Surrogate-model predictions

At the estimated r²SCAN+rVV10 level, Cu3Sn (001) (Pmmn) on Co (111) (Fm-3m) shows a work of separation of 3 J m⁻². At the estimated r²SCAN+rVV10 level, CsPbF3 (100) (Pm-3m) on SrO2 (001) (I4/mmm) shows a work of separation of 0.6 J m⁻². According to estimated r²SCAN+rVV10, I-42d CuBS2(101) on C2/m Lu2Si2O7(110) has a work of separation of 1 J m⁻². At the estimated r²SCAN+rVV10 level, P63/mmc Ti2AlN(0001) on R-3m MgCN2(01-12) (remark: this method failed a lab check: work of separation) shows a work of separation of 1.4 J m⁻². At the estimated r²SCAN+rVV10 level, NbTe4 (100) (P4/mcc) on BaS3 (100) (P-421m) (remark: this method failed a lab check: work of separation) shows a work of separation of 0.4 J m⁻². At the estimated r²SCAN+rVV10 level, InP (100) (F-43m) on ThS2 (100) (Pnma) shows a work of separation of 1.2 J m⁻². According to estimated r²SCAN+rVV10, Sb2Te3 (0001) (R-3m) on CsF (110) (Fm-3m) has a work of separation of 0.2 J m⁻². According to estimated r²SCAN+rVV10, RuAl (100) (Pm-3m) on ZnCl2 (010) (Pna21) (remark: this method failed a lab check: work of separation) has a work of separation of 1.7 J m⁻². At the estimated r²SCAN+rVV10 level, V8N (110) (P42/mnm) on SrBi2O4 (100) (C2/m) (remark: this method failed a lab check: work of separation) shows a work of separation of 1.9 J m⁻². At the estimated r²SCAN+rVV10 level, ThTe (110) (Pm-3m) on Mo (110) (Im-3m) shows a work of separation of 3 J m⁻². According to estimated r²SCAN+rVV10, Cmcm TaB(111) on P-3m1 CaMg2Bi2(10-11) (remark: this method failed a lab check: work of separation) has a work of separation of 1.6 J m⁻². According to estimated r²SCAN+rVV10, TiSi (001) (Pnma) on Ti3Se4 (10-10) (P63/m) has a work of separation of 1.7 J m⁻². At the estimated r²SCAN+rVV10 level, Co (110) (Fm-3m) on YTaO4 (010) (P2/c) (remark: this method failed a lab check: work of separation) shows a work of separation of 1.2 J m⁻². At the estimated r²SCAN+rVV10 level, Sc (0001)/tugarinovite-type MoO2 (100) (remark: this method has passed no lab check, and failed one on pairs that react) shows a work of separation of 3.8 J m⁻². According to estimated r²SCAN+rVV10, Ni3Sn4 (001) (C2/m) on LaCuO2 (11-20) (R-3m) (remark: this method failed a lab check: work of separation) has a work of separation of 0.9 J m⁻². At the estimated r²SCAN+rVV10 level, AlF3 (01-12) (R-3c) on Ba2HfS4 (001) (I4/mmm) shows a work of separation of 0.7 J m⁻².